{"formula": "amorphous Si88Ni12 oxide", "xc": "ML-r²SCAN with HSE06's shift", "remark": "a learned potential made the glass; this method failed a lab check", "predicted Tauc gap [eV]": 5.85}
{"formula": "amorphous Se-Sb-As (33 at.% Sb and 26 at.% As, balance Se)", "xc": "ML-r²SCAN with HSE06's shift", "remark": "a learned potential made the glass; this method failed a lab check", "predicted Tauc gap [eV]": 0.93}